Predictions of a model fitted to DFT (not first-principles results):

Calculations on monoclinic Sc-Fe compound Sc3Fe2 (C2/m) with ML-r²SCAN yield a Curie Weiss temperature of 1110 K.
With ML-r²SCAN and HSE06, we obtain for tetragonal holmium aluminum iron sulfide (Ho6Al2FeS13) (I-42m) a largest shear thickness coupling k2 of 3.8 %.